Calculated results with some random noise added

approximate r2SCAN gives the -1 state of mobile interstitial Br in zinc-blende CdTe a diffusion barrier (in all three dimensions) of 0.43 eV.